Approximate values from a learned model for possibly hypothetical materials (not simulated directly):

amorphous Si60Al21Ba19 oxynitride with 26% N was studied in ML-r²SCAN+rVV10 (remark: a learned potential made the glass), where its volumetric mass density equals 3.37 g/cm^3.
Within ML-r²SCAN+rVV10, amorphous In79Sb21 oxide (remark: a learned potential made the glass) is found to have a volumetric mass density of 6.72 g/cm^3.
Within ML-r²SCAN+rVV10, a-P0.91Si0.09O0.982N0.982 (remark: a learned potential made the glass) is found to have a volumetric mass density of 2.87 g/cm^3.
Within ML-r²SCAN+rVV10, a-Ga16Sb10Te39Se35 (at.%) (remark: a learned potential made the glass) is found to have a volumetric mass density of 5.28 g/cm^3.
amorphous Si59B38Al3 oxide was studied in ML-r²SCAN+rVV10 (remark: a learned potential made the glass), where its volumetric mass density equals 2.08 g/cm^3.
a-(SiO2)0.655(La2O3)0.125(MgO)0.155(K2O)0.065 was studied in ML-r²SCAN+rVV10 (remark: a learned potential made the glass), where its volumetric mass density equals 3.49 g/cm^3.
amorphous Zr62Co38 oxide was studied in ML-r²SCAN+rVV10 (remark: a learned potential made the glass), where its volumetric mass density equals 5.55 g/cm^3.
a-Ag14Ge45Te41 (at.%) was studied in ML-r²SCAN+rVV10 (remark: a learned potential made the glass), where its volumetric mass density equals 6.01 g/cm^3.